Calculated results with some random noise added

monoclinic HfO2, nearest-neighbour pair of substitutional Al on the Hf site and one La atom in place of a host Hf atom | approximate HSE06 | binding energy (Fermi level at mid-gap) 0.46 eV